Properties predicted by machine learning for known or invented materials (not simulated directly):

We ran ML-r²SCAN+D3 on GeSiSe glass (atomic ratio Ge:Si:Se = 5:14:81) (remark: a learned potential made the glass) and found that its per-atom formation energy is -0.2 eV/atom.

We ran an ML model of the study of adsorption in HSE06 (starting from r²SCAN's structures) on the (021) CdO₄Sr₃ surface (Cmmm) and found that its DFT-HSE06 adsorption energy of atomic hydrogen is 0.3 eV.

When BaSn₀.₅Ge₀.₅O₃/La₀.₅Bi₀.₅ScO₃, pseudomorphic on SrTiO₃(001) is calculated with an ML model of a dielectric-dependent hybrid+SOC (remark: this method failed a lab check), the barrier height for holes going from BaSn₀.₅Ge₀.₅O₃ to La₀.₅Bi₀.₅ScO₃ is -1.3 eV.

When GeSn (12.5% Sn)/HgZnS (31.25% Hg), pseudomorphic on Si(001) is calculated with ML-HSE06+SOC (remark: this method failed a lab check), the barrier height for holes going from Ge₀.₈₇₅Sn₀.₁₂₅ to Hg₀.₃₁₂₅Zn₀.₆₈₇₅S is 1.9 eV.

We ran ML-r2SCAN on Bi₂SnZr₆ (P6̄2m) and found that its resistivity ρ at 300 K is 65 uOhm cm.

We ran ML-HSE06 on B₆Fr₃H₁₂IS₄ (P6₃mc) and found that its electronic contribution to the dielectric constant is 3.0.

We ran ML-r²SCAN+rVV10 on ML GaS on a Pt(110) electrode and found that its energy per unit area to separate the interface into unrelaxed slabs is 1.3 J m-2.

When MnSi₂Th (Cmcm) is calculated with ML-PBEsol+SOC, the resistivity ρ at 300 K is 88 uOhm cm.

We ran ML-r²SCAN+rVV10 with HSE06 band edges on the orthorhombic Ti₃B₄(001)/hexagonal WSe₂(0001) interface (remark: this method failed a lab check) and found that its electron injection barrier is 0.4 eV.

When B₄Co₃Ni (Pm) is calculated with ML-r2SCAN, the resistivity ρ at 300 K is 30 uOhm cm.

We ran ML-r2SCAN on Au₃In₂Ni₂Ti₂Y (I4/mmm) and found that its compression modulus is 125 GPa.

We ran ML-r2SCAN on Ir3Pt on amorphous HfSiO4 (remark: a learned potential made the glass) and found that its work per unit area to separate the interface without relaxation is 0.8 J m-2.

When the Se vacancy in O₂Se₂SnSr₂ (C2/m) is calculated with an ML model of the study of a defect (r²SCAN, against HSE06's band edges) (remark: further charges may be stable), the mid-gap defect formation energy in the most favourable chemical-potential limit is 1.2 eV.

When AcMgPb (I4/mmm) is calculated with ML-PBEsol, the formation energy is -0.5 eV/atom.

We ran ML-r2SCAN on GdIn₃O₆ (I2₁2₁2₁) and found that its effective mass of electrons is 0.3 m0.

When C₂Si (P4₂/mmc) is calculated with ML-r2SCAN, the formation energy is 0.3 eV/atom.